Neural-network predictions for known or invented materials (not calculations):

CdAg2F4 (Fd-3m) | ML-DFT-r2SCAN | predicted band gap 0.95 eV
In6Sc5 (P4/mmm) | ML-DFT-r2SCAN | plasma frequency 3.30 eV
Ti7Zr7Sb2 (P1) | ML-DFT-r2SCAN | energy of formation -0.21 eV/atom
TlPt2Se3 (P-3m1), N on Se's site | ML-r2SCAN with HSE06 band edges (remark: further charges may be stable) | transition level above valence band (+1/0) 0.04 eV
fcc cobalt, dilute limit of P doping | ML-DFT-r2SCAN | heat of solution from its element -0.62 eV
CuMgAlTe3 (P21) | ML-r2SCAN+rVV10 (remark: without LO-TO splitting) | top optical phonon 338 cm-1
R-3c IrF3(01-12) on C2221 BaNb2O6(010) | ML-r2SCAN+rVV10 (remark: this method failed a lab check) | work of separation 1.66 J/m²
Zn3Pd2Mg2 (C2/m) | ML-DFT-r2SCAN | plasma frequency 6.57 eV
Sr6LaMnB6O18 (P-1) | ML-r2SCAN+U | bulk modulus 87 GPa
Cu4BiO3 (001) surface (P4/nbm) | ML-r2SCAN+rVV10 | work function 4.57 eV
2L-BiPO4 | ML-r2SCAN+rVV10 (remark: this method failed a lab check) | work of separation 0.389 J/m²
Ca3SiSe (Imma), (011) surface, from the bulk band edges | ML-DFT-r2SCAN | ionization energy 3.18 eV